Provenance: each value below was estimated by a machine-learned model emulating the named method, and none was calculated or measured. Some random noise has been added.

The entry for a F–Ti defect pair (Fᵢ–Ti_Ge) in germanium (Ge) records the ML-predicted HSE06 hybrid DFT association energy (neutral pair from neutral constituents, > 0 is attractive) as 2.2 eV.
If you need the E_bind for neutral defects (energy released on pairing) for a nearest-neighbor C(O)–Si(O) pair in anatase titania, ML-predicted HSE06 hybrid DFT gives 1.6 eV.
Estimated E_bind (positive if bound) for neutral defects for interstitial Ag next to interstitial H in bixbyite In2O3 (Ia-3) (ML-predicted HSE06 hybrid DFT): 0.37 eV.
The binding energy (positive if they attract) (between neutral defects) obtained with ML-predicted HSE06 hybrid DFT for F on Si's site next to interstitial Pd in diamond cubic Si (Fd-3m) is 2.4 eV.
In the case of the O–Pd complex (O_Ge–Pd_i) in zinc-blende SiGe (modeled as an ordered alloy), the binding energy of the complex (neutral defects, positive = bound) from ML-predicted HSE06 hybrid DFT is 1.7 eV.
We consider Ru (0001) on TiSi$_{2}$ (010) (C54 structure) with 1.4e15 atoms/cm² of carbon where the two meet (remark: this method has passed no lab check, and failed one on pairs that react), for which the ML-predicted r2SCAN+rVV10 relaxed work of separation (cost per unit area of detaching the film, with the impurity on the more favourable face) is 3.5 J/m2.
The binding energy (positive if they attract) (between neutral defects) that ML-predicted HSE06 hybrid DFT assigns to a complex of a substitutional yttrium dopant and a substitutional cobalt dopant in diamond cubic Si (Fd-3m) is about 2.0 eV.
The ML-predicted r2SCAN meta-GGA bulk-to-interface segregation energy for the sulfur interstitial at an interface site in the PtSn$_{2}$/Si (100) stack (remark: an idealized interface) is -1.5 eV.
For the Cu_Si–Ga_Ge center in zinc-blende SiGe (F-43m, No. 216, ordered alloy structure), the pairing energy (neutral pair from neutral constituents, energy released on pairing) at the ML-predicted HSE06 hybrid DFT level of theory is 0.4 eV.
